Estimated by a model fitted to DFT

ZnO (P63mc), Ru migration by the interstitial mechanism, wurtzite, charge +2; ML-DFT (r2SCAN); migration barrier: 1.56 eV
HfSiO4 (I41/amd), Mn on Si's site next to interstitial Mn; surrogate hybrid DFT (HSE06); complex binding energy for (Mn_{Si}–Mn_{i})²⁻ formed from Mn_{Si}²⁻ + Mn_{i}⁰ (energy cost of separating the pair): 1.17 eV
monoclinic HfO2 (P21/c), Ta on Hf's site next to interstitial Cu; ML-predicted hybrid DFT (HSE06) (remark: shallow levels aren't counted); (+/0) donor level above the valence band: 4.68 eV
α-SnO (P4/nmm, No. 129), La on the Sn site paired with vanadium at an interstitial site; estimated hybrid DFT (HSE06) (remark: shallow levels aren't counted); (2+/+) double donor level below the conduction band: 0.03 eV
tetragonal rutile SnO2, Sc on the Sn site paired with Ti on the Sn site (ScSn–TiSn); estimated hybrid DFT (HSE06) (remark: shallow levels aren't counted); (2+/+) double donor level above the valence band: 0.06 eV
sapphire (Al2O3), C on the Al site paired with Na at an interstitial site (C_{Al}–Na_{i}); ML-estimated hybrid DFT (HSE06) (remark: shallow levels aren't counted); (+/0) donor level above the valence band: 4.38 eV
Si, substitutional Pt dopant paired with Cr at an interstitial site (Pt_{Si}–Cr_{i}); ML-estimated hybrid DFT (HSE06); complex binding energy for (Pt_{Si}–Cr_{i})⁺ formed from Pt_{Si}⁰ + Cr_{i}⁺ (energy cost of separating the pair): 0.85 eV
tetragonal SrTiO3 (I4/mcm, No. 140), interstitial As (As_{i}) diffusion, 3+ charge state; ML-DFT (r2SCAN); migration barrier: 1.1 eV
monoclinic ZrO2, C on the Zr site paired with La on the Zr site (CZr–LaZr); ML-estimated hybrid DFT (HSE06) (remark: shallow levels aren't counted); (3+/2+) triple donor level above the valence band: 0.2 eV
alpha-quartz SiO2, Na on the Si site paired with H at an interstitial site (Na_{Si}–H_{i}); ML-hybrid DFT (HSE06); complex binding energy for neutral defects (energy cost of separating the pair): 6.75 eV
ZnSe, Ag on the Zn site paired with Li at an interstitial site (Ag_{Zn}–Li_{i}); ML-hybrid DFT (HSE06); complex binding energy for (Ag_{Zn}–Li_{i})⁺ formed from Ag_{Zn}⁰ + Li_{i}⁺ (energy cost of separating the pair): 0.25 eV
GaN, P on the Ga site paired with a Ga interstitial (P_{Ga}–Ga_{i}); surrogate hybrid DFT (HSE06); complex binding energy for (P_{Ga}–Ga_{i})⁺ formed from P_{Ga}⁰ + Ga_{i}⁺ (energy cost of separating the pair): 2.29 eV
4H-SiC (P63mc), Mg on C's site next to Sn on Si's site; ML-predicted hybrid DFT (HSE06) (remark: shallow levels aren't counted); (2+/+) double donor level above the valence band: 0.67 eV
rhombohedral LiTaO3 (R3c, No. 161), interstitial Fe (Fe_{i}) diffusion, neutral charge state; surrogate DFT (r2SCAN); migration barrier: 0.79 eV
GaAs, interstitial Zr (Zr_{i}) diffusion, neutral charge state; ML-estimated DFT (r2SCAN); migration barrier: 1.67 eV
HfZrO4 (Pc, No. 7), Mn on the Hf site paired with Sc on the Zr site (MnHf–ScZr), ordered alloy; ML-hybrid DFT (HSE06) (remark: shallow levels aren't counted); (2+/+) double donor level above the valence band: 0.54 eV
bixbyite In2O3, Cd on the In site paired with F at an interstitial site (Cd_{In}–F_{i}); ML-predicted hybrid DFT (HSE06); complex binding energy for (Cd_{In}–F_{i})⁻ formed from Cd_{In}⁻ + F_{i}⁰ (energy cost of separating the pair): 0.25 eV
ZrSiO4 (I41/amd), Be on Si's site next to Y on Si's site; estimated hybrid DFT (HSE06); complex binding energy for neutral defects (energy cost of separating the pair): 1.74 eV
hexagonal GeO2, F on the O site paired with Cr at an interstitial site (F_{O}–Cr_{i}); estimated hybrid DFT (HSE06) (remark: shallow levels aren't counted); (3+/+) transition level above the valence band: 2.13 eV
beta-Ga2O3 (C2/m, No. 12), S on the O site paired with Ni at an interstitial site (S_{O}–Ni_{i}); ML-hybrid DFT (HSE06) (remark: shallow levels aren't counted); (+/0) donor level below the conduction band: 0.94 eV
InGaZnO4 (P2/m, No. 10), Al on the Ga site paired with Ca on the In site (AlGa–CaIn), ordered alloy; surrogate hybrid DFT (HSE06) (remark: shallow levels aren't counted); (0/−) acceptor level below the conduction band: 2.54 eV
β-Si3N4 (P63/m), interstitial Be next to interstitial O; estimated hybrid DFT (HSE06); complex binding energy for neutral defects (energy cost of separating the pair): 5.63 eV
2H-MoS2 (P6_3/mmc, No. 194), Nb on the Mo site paired with Be at an interstitial site (Nb_{Mo}–Be_{i}); surrogate hybrid DFT (HSE06); complex binding energy for neutral defects (energy cost of separating the pair): 1.66 eV
Ge, monovacancy paired with Cl at an interstitial site (V_{Ge}–Cl_{i}); ML-predicted hybrid DFT (HSE06) (remark: shallow levels aren't counted); (0/−) acceptor level above the valence band: 0.2 eV
AlAs, Cl on the As site paired with Mn on the Al site (ClAs–MnAl); ML-predicted hybrid DFT (HSE06); complex binding energy for (Cl_{As}–Mn_{Al})⁻ formed from Cl_{As}⁰ + Mn_{Al}⁻ (energy cost of separating the pair): 0.78 eV
GaSb, Ge on the Ga site paired with O at an interstitial site (Ge_{Ga}–O_{i}); estimated hybrid DFT (HSE06); complex binding energy for neutral defects (energy cost of separating the pair): 0.08 eV
cuprite (Cu2O), N on the O site paired with Cr at an interstitial site (N_{O}–Cr_{i}); estimated hybrid DFT (HSE06); complex binding energy for neutral defects (energy cost of separating the pair): 1.92 eV
rutile TiO2, F on the O site paired with Se on the O site (FO–SeO); ML-predicted hybrid DFT (HSE06); complex binding energy for neutral defects (energy cost of separating the pair): 0.07 eV
2H-WSe2, Al on the W site paired with Zn on the W site (AlW–ZnW); surrogate hybrid DFT (HSE06) (remark: shallow levels aren't counted); (0/−) acceptor level above the valence band: 0.34 eV
hexagonal La2O3 (P-3m1, No. 164), La vacancy paired with Cu at an interstitial site (V_{La}–Cu_{i}); ML-predicted hybrid DFT (HSE06); complex binding energy for (V_{La}–Cu_{i})⁴⁻ formed from V_{La}³⁻ + Cu_{i}⁻ (energy cost of separating the pair): 0.43 eV
α-BeO, Zr on the Be site paired with the O vacancy (ZrBe–VO); ML-predicted hybrid DFT (HSE06) (remark: shallow levels aren't counted); (+/0) donor level below the conduction band: 3.57 eV